Estimated by a model fitted to DFT

estimated HSE06 gives In on Zr's site next to Mg on Zr's site in monoclinic ZrO2 a charge-conserving binding energy for In_Zr(+1) + Mg_Zr(+1) → In_Zr–Mg_Zr(+2) of 0.65 eV.